Ga5As3S3 (Pmm2) was studied in ML-r2SCAN, where its isotopically pure average lattice thermal conductivity at room temperature (r2SCAN, BTE) equals 13.1 W/(m·K).

Ca2MoO4(SeO3) (P21) (at 300 K) was studied in ML-r2SCAN, where its k_L (no isotope scattering) equals 1.20 W/(m·K).

Within ML-r2SCAN+U, CaZnMnF6 (P-1) (at 300 K) is found to have a k_L (no isotope scattering) of 2.81 W/(m·K).

TlCoF3 (P63/mmc) (at 300 K) was studied in ML-r2SCAN+U, where its k_L (no isotope scattering) equals 1.48 W/(m·K).

Within ML-r2SCAN+U, Ag2MnCl4 (Pbam) (at 300 K) is found to have a k_L (no isotope scattering) of 0.63 W/(m·K).

Al2MgRuO6 (P21/c) (temperature: 300) was studied in ML-r2SCAN, where its isotopically pure average lattice thermal conductivity at room temperature (r2SCAN, BTE) equals 8.8 W/(m·K).

Ca2ZnMoO6 (P21/c) (at 300 K) was studied in ML-r2SCAN, where its k_L (no isotope scattering) equals 3.19 W/(m·K).

BiZn2O2(PO4) (Pnma) (at 300 K) was studied in ML-r2SCAN, where its k_L (no isotope scattering) equals 2.14 W/(m·K).

Within ML-r2SCAN+U, Mn2ZrGeO6 (R3) (at 300 K) is found to have a k_L (no isotope scattering) of 5.8 W/(m·K).

BeB4S7 (Cc) was studied in ML-r2SCAN+rVV10, where its isotopically pure average lattice thermal conductivity at room temperature (r2SCAN, BTE) equals 37 W/(m·K).

Ga4O5 (C2/m) was studied in ML-r2SCAN, where its isotopically pure average lattice thermal conductivity at room temperature (r2SCAN, BTE) equals 13.0 W/(m·K).

Within ML-r2SCAN, SrCeN2 (P63/mmc) (at 300 K) is found to have a k_L (no isotope scattering) of 6.8 W/(m·K).

Pr3YP20 (P1) was studied in ML-r2SCAN+rVV10, where its isotopically pure average lattice thermal conductivity at room temperature (r2SCAN, BTE) equals 2.66 W/(m·K).

MgZn13Te14 (P3) (temperature: 300) was studied in ML-r2SCAN, where its isotopically pure average lattice thermal conductivity at room temperature (r2SCAN, BTE) equals 10.9 W/(m·K).

Within ML-r2SCAN, WRe2Te4 (P-1) (at 300 K) is found to have a k_L (no isotope scattering) of 6.6 W/(m·K).

Bi3BeCrS7 (P63) (at 300 K) was studied in ML-r2SCAN, where its k_L (no isotope scattering) equals 1.58 W/(m·K).

K2Cu3Se2Br (R-3m) (at 300 K) was studied in ML-r2SCAN+rVV10, where its k_L (no isotope scattering) equals 0.83 W/(m·K).

chalcopyrite-ordered Ga2SbAs (at 300 K) was studied in ML-r2SCAN+rVV10, where its k_L (no isotope scattering) equals 23.0 W/(m·K).

Within ML-r2SCAN+rVV10, In2GaN3 (Cmc21) is found to have an isotopically pure average lattice thermal conductivity at room temperature (r2SCAN, BTE) of 61 W/(m·K).

Within ML-r2SCAN+U, Hf2Sc2O7 (Fd-3m) (at 300 K) is found to have a k_L (no isotope scattering) of 1.78 W/(m·K).

Within ML-r2SCAN, K2Sn(OH)6 (potassium hexahydroxostannate(IV)) (R-3) (at 300 K) is found to have a k_L (no isotope scattering) of 2.45 W/(m·K).

Within ML-r2SCAN+U, ScFe2InO6 (R3) (at 300 K) is found to have a k_L (no isotope scattering) of 9.1 W/(m·K).

Within ML-r2SCAN, YScPa2O8 (P-42m) (at 300 K) is found to have a k_L (no isotope scattering) of 5.3 W/(m·K).

HfSnTe4 (P21/c) was studied in ML-r2SCAN+D4, where its isotopically pure average lattice thermal conductivity at room temperature (r2SCAN, BTE) equals 1.18 W/(m·K).